Estimates, from a fitted model

ML-estimated volume per atom [Å³]
NpSi6: 17.5
USnSi2Au2: 19.7
U4SnS4: 22
NbUO4: 12.9
NpPd2: 18.5
CuBrGaPa2O7: 14.3
U2Ni20.16Pt0.84B6: 10.6
SrNpPH2O7: 12.4
PuMo2S4: 18.6
As2CrU: 19.1
KU3RuO16: 18.0
Cs2USI2O12: 18.6
NiPo: 19.8
Br0.06CrI1.94K2O12U: 16.6
Pt2SnU: 20
PrPo: 34
CaPo: 35
Dy2FePo2: 27
KSe3ThTl: 32
ThC1.94N0.06: 15.1
Th2TlF: 24